Estimates, from a fitted model

ML-estimated highest phonon frequency [cm⁻¹]:
Pb$_{0.4}$Sn$_{0.392}$Bi$_{0.008}$In$_{0.2}$Te: 47
SrV1.9Ir0.1O4: 740
F$_6$MnNa$_2$: 640
ordered Cs$_3$Al$_{1.5}$Ga$_{6.5}$Sb$_9$: 310
Ba$_2$ZnSO$_6$: 1000
Si3PtTa4: 470
Fe$_4$Co$_2$O$_9$: 670
thallium hexafluorogermanate (Tl$_2$GeF$_6$): 580
SSnZr: 300
LiTi2Br4: 340
Cs$_2$Co$_{0.95}$Ni$_{0.05}$Cl$_4$: 310
Ni3Mo2O9: 890
Rb$_2$GeTeO$_6$: 800
CsNiC$_2$: 1900
As$_{0.9}$P$_{0.1}$: 370
Na2Hg0.9Cs0.1F4: 460
Ni$_{2.7}$Zn$_{0.3}$TeO$_6$: 730
Sn$_3$ClF$_5$: 460
RbTlI$_4$N$_{1.8}$O$_{10.2}$: 1200
Zn$_{0.96}$Ni$_{0.04}$HF: 1700
KNa2YAlN3: 690
Sr$_7$NbFeB$_6$O$_{20}$: 1300
Cd2InSbO6: 690
cesium aluminum hydride (CsAlH$_4$): 1800
La$_{1.57}$Y$_{0.43}$O$_3$ (No. 164): 550
SrAl$_2$S$_{0.3}$Se$_{0.7}$O$_7$: 1100
NBr$_3$: 790
KSiNO (No. 140): 1100
Hf$_{0.84}$Zr$_{0.16}$SiO$_4$: 1000
In$_{0.05}$Ga$_{0.95}$As: 270
Ce$_2$Mn$_{0.97}$Co$_{0.03}$NiPb$_{0.1}$O$_6$: 620
RbSc12Mn2Rh2: 260